the LaAl0.75Sc0.25O3–K0.5Ag0.5Nb0.5Ta0.5O3 heterointerface, coherently strained to (001)-oriented La0.5Bi0.5Al0.75Sc0.25O3 was studied in an ML model of a dielectric-dependent hybrid + SOC (remark: this method failed a lab check), where its electron barrier from the first layer into the second equals -2.66 eV. Within an ML model of a dielectric-dependent hybrid + SOC, the AgSbO3–BiGa0.5Lu0.5O3 heterointerface, coherently strained to (001)-oriented SrSnO3 (remark: this method failed a lab check) is found to have an electron barrier from the first layer into the second of 2.66 eV. Within an ML model of a dielectric-dependent hybrid + SOC, the β-Al1.25In0.25Ga0.5O3–β-Al1.25In0.5Ga0.25O3 heterointerface, coherently strained to (−201)-oriented β-Al0.5Ga1.5O3 (remark: this method failed a lab check) is found to have an electron barrier from the first layer into the second of -0.18 eV. Within an ML model of a dielectric-dependent hybrid + SOC, Ba0.5Sr0.5HfO3/AgTaO3 on PrScO3(001) (remark: this method failed a lab check) is found to have an electron barrier from the first layer into the second of -1.82 eV. β-Al1.25In0.25Ga0.5O3/β-Al0.75In0.25GaO3 on β-Al0.25In0.25Ga1.5O3(010) was studied in an ML model of a dielectric-dependent hybrid + SOC (remark: this method failed a lab check), where its electron barrier from the first layer into the second equals -0.22 eV. the Ca0.5Pb0.5HfO3–SrZrO3 heterointerface, coherently strained to (001)-oriented KTa0.25Nb0.75O3 was studied in an ML model of a dielectric-dependent hybrid + SOC (remark: this method failed a lab check), where its electron barrier from the first layer into the second equals 0.02 eV. PbTiO3/BiAl0.25Sc0.75O3 on BaZrO3(001) was studied in an ML model of a dielectric-dependent hybrid + SOC (remark: this method failed a lab check), where its electron barrier from the first layer into the second equals 0.60 eV. Within an ML model of a dielectric-dependent hybrid + SOC, the K0.5Ag0.5Ta0.5Nb0.5O3–Sr0.5Pb0.5Hf0.5Ti0.5O3 heterointerface, coherently strained to (001)-oriented K0.5Ag0.5TaO3 (remark: this method failed a lab check) is found to have an electron barrier from the first layer into the second of 1.05 eV.